I in Au at 500 K
functional: ML-DFT (r2SCAN)
GB segregation free energy: -0.7 eV

Fe-doped Cu at 750 K
functional: ML-DFT (r2SCAN)
GB segregation free energy: -0.1 eV

In-doped Pt at 650 K
functional: ML-DFT (r2SCAN)
GB segregation free energy: -0.2 eV

Y-doped Cu at 650 K
functional: ML-DFT (r2SCAN)
GB segregation free energy: -1.4 eV

Ni-doped Rh at 850 K
functional: ML-DFT (r2SCAN)
GB segregation free energy: -0.2 eV

K-doped Mo at 600 K
functional: ML-DFT (r2SCAN)
GB segregation free energy: -2.3 eV

Tc-doped Ag at 550 K
functional: ML-DFT (r2SCAN)
GB segregation free energy: 0.0 eV

Hg in Ni at 600 K
functional: ML-DFT (r2SCAN)
GB segregation free energy: -0.8 eV

Sn-doped Al at 900 K
functional: ML-DFT (r2SCAN)
GB segregation free energy: -0.6 eV

Zn in Ag at 750 K
functional: ML-DFT (r2SCAN)
GB segregation free energy: -0.1 eV

I-doped Ni at 400 K
functional: ML-DFT (r2SCAN)
GB segregation free energy: -1.4 eV

Rh in Co at 450 K
functional: ML-DFT (r2SCAN)
GB segregation free energy: -0.2 eV

As-doped Pt at 600 K
functional: ML-DFT (r2SCAN)
GB segregation free energy: -0.7 eV

Al-doped W at 450 K
functional: ML-DFT (r2SCAN)
GB segregation free energy: -0.6 eV

Ca in Cu at 800 K
functional: ML-DFT (r2SCAN)
GB segregation free energy: -1.3 eV

Cd-doped Pt at 600 K
functional: ML-DFT (r2SCAN)
GB segregation free energy: -0.2 eV

S-doped Pt at 800 K
functional: ML-DFT (r2SCAN)
GB segregation free energy: -1.2 eV

I-doped Ag at 450 K
functional: ML-DFT (r2SCAN)
GB segregation free energy: -0.7 eV

Br-doped Pd at 600 K
functional: ML-DFT (r2SCAN)
GB segregation free energy: -0.8 eV

Mg-doped W at 800 K
functional: ML-DFT (r2SCAN)
GB segregation free energy: -0.7 eV

Be-doped Co at 750 K
functional: ML-DFT (r2SCAN)
GB segregation free energy: -0.3 eV

K-doped Ta at 550 K
functional: ML-DFT (r2SCAN)
GB segregation free energy: -1.8 eV

N-doped Ru at 550 K
functional: ML-DFT (r2SCAN)
GB segregation free energy: -1.2 eV

Br in Ta at 500 K
functional: ML-DFT (r2SCAN)
GB segregation free energy: -1.6 eV